{"formula": "RuFe3Pt4", "sg": "I4/mmm, #139", "xc": "ML-r2SCAN", "size of the spin polarisation at Fermi level [%]": 9}